Surrogate-model predictions

Pd4Se(001) with a ZrS(001) overlayer by estimated r2SCAN+rVV10 => separation work 2.5 J/m^2
CaMg2As2(10-11) with a Cu2MgSiSe4(010) overlayer by estimated r2SCAN+rVV10 => separation work 0.44 J/m^2
HfN(100) with a Zr(10-10) overlayer by estimated r2SCAN+rVV10 => separation work 3.03 J/m^2
ZrIr3(110) with a WC(10-10) overlayer by estimated r2SCAN+rVV10 => separation work 5.24 J/m^2
P6/mmm YCu5(0001) on P-3m1 SiTe2(0001) by estimated r2SCAN+rVV10 => separation work 2.02 J/m^2
Ti2O(0001) with a Ti2Se(100) overlayer by estimated r2SCAN+rVV10 => separation work 3.57 J/m^2
MgO(100) with a Ti2AlC(0001) overlayer by estimated r2SCAN+rVV10 (remark: this method failed a lab check: work of separation) => separation work 0.95 J/m^2
RbLaSe2(10-14) with a TiRu(100) overlayer by estimated r2SCAN+rVV10 (remark: this method failed a lab check: work of separation) => separation work 1.61 J/m^2